Crystal, Space group, Case, Functional, Remark, Result
GaAuTe2, "Ibam, No. 72", -, ML-r2SCAN+rVV10, -, ρ 7.4 g/cm^3
U3Fe2Li2O12, "Pbcn, No. 60", -, ML-r2SCAN meta-GGA, -, net magnetization 0.05 T
Ir2Ru3V4, "Fddd, No. 70", -, ML-r2SCAN meta-GGA, -, bandgap calculated with spin–orbit coupling (SOC) 0.0 eV
Ni3Sr2Sb5, "Ibam, No. 72", -, ML-r2SCAN meta-GGA, -, ρ 6.9 g/cm^3
Al2PtPdSr, "P4/nmm, No. 129", -, ML-r2SCAN meta-GGA, -, Im ε_inter at ħω = 3 eV 5.2
GaY2S, "Cmcm, No. 63", -, ML-r2SCAN meta-GGA, -, elastic stiffness C11 150 GPa
Ca(110) on top of cubic La(100), -, -, ML-r2SCAN+rVV10, -, minimum atom–atom distance between film and substrate 3.5 Å
MgS–Ge1−xSnx (x = 0.03125) heterointerface (substrate: Ge(110)), -, -, ML-HSE06 + spin-orbit coupling, -, predicted bandgap of MgS 4.5 eV
CoTl3As3O11, "P21/c, No. 14", -, ML-r2SCAN+U, -, net magnetization 0.03 T
Y2MgGeS6, C2, "Cu on Mg's site, in the growth that favours it most", ML-r2SCAN+rVV10 with HSE06 band edges, further charges may be stable, "formation energy (charge +1, Fermi level at VBM) 0.2 eV"
Sc4CaB4, "I41/acd, No. 142", -, ML-r2SCAN meta-GGA, -, elastic stiffness C66 64 GPa
ZrTlLiBr6, "P-31c, No. 163", -, ML-r2SCAN shifted to the HSE06 gap + spin-orbit coupling, -, n at 589 nm 2.2
Zr2Nb3V12P10, Cmmm, -, ML-r2SCAN meta-GGA, -, Poisson's ratio ν 0.27
NiSrGe2, "Cmcm, No. 63", -, ML-r2SCAN meta-GGA, -, mean vibrational frequency 147 cm^-1
RuTi3Zr2, "R-3m, No. 166", -, ML-r2SCAN meta-GGA, -, Im ε_inter at ħω = 3 eV 19
TiNiHf4, "I422, No. 97", -, ML-r2SCAN meta-GGA, -, R at λ = 650 nm 61 %
GaPdNiMg, "F-43m, No. 216", -, ML-r2SCAN meta-GGA, -, reflectance trough wavelength 496 nm
La2Rh4PdGe3, P-4m2, -, ML-r2SCAN meta-GGA, -, ρ × λ (worst axis) 44 ×10⁻¹⁶ Ω m²
Nd3Zn2Si6Ru4, "Im-3m, No. 229", -, ML-r2SCAN meta-GGA, -, universal anisotropy factor AU 0.09
Cu8MnCa3, "R3m, No. 160", -, ML-r2SCAN meta-GGA, -, spin polarization of the current 3 %
GaPSeS3, P1, -, ML-r2SCAN+rVV10, -, CB1–CB2 separation 0.8 eV
YCsS2, "R-3m, No. 166", -, ML-r2SCAN+rVV10 shifted to the HSE06 gap, -, optical birefringence at 589 nm 0.07
TiAu3Mg4, "R-3m, No. 166", -, ML-r2SCAN meta-GGA, -, √⟨v_F²⟩ 5.3 ×10⁵ m/s
phosphorus oxyfluoride, "P212121, No. 19", -, ML-r2SCAN meta-GGA, -, averaged LO-phonon energy ELO 65 meV